Estimates for ideal, clean interfaces

1. cubic VRh3(110) grown on rhombohedral CaSnF6(01-12): surrogate r2SCAN+rVV10 (remark: this method failed a lab check: work of separation) ideal work of separation (W_sep) 0.98 J m-2
2. Fm-3m Ir2P(111) on R-3m RbDyO2(10-11): surrogate r2SCAN+rVV10 (remark: this method failed a lab check: work of separation) ideal work of separation (W_sep) 0.6 J m-2
3. orthorhombic thallium fluoride (001) grown on cubic rubidium oxide (111): surrogate r2SCAN+rVV10 ideal work of separation (W_sep) 0.5 J m-2
4. hexagonal ruthenium(0001) grown on monoclinic magnesium molybdate (110): surrogate r2SCAN+rVV10 (remark: this method failed a lab check: work of separation) ideal work of separation (W_sep) 0.9 J m-2
5. barium(110)/tantalum(V) nitride (110) interface: surrogate r2SCAN+rVV10 (remark: this method failed its lab check) separation work 1.45 J m-2
6. hexagonal lanthanum(0001) grown on orthorhombic dinickel silicide (001): surrogate r2SCAN+rVV10 ideal work of separation (W_sep) 3.35 J m-2
7. cubic carbon(111) grown on cubic potassium bromide (110): surrogate r2SCAN+rVV10 ideal work of separation (W_sep) 0.32 J m-2
8. Cmcm ZrSi(010) on P63mc MgTe(10-10): surrogate r2SCAN+rVV10 (remark: this method failed a lab check: work of separation) ideal work of separation (W_sep) 0.74 J m-2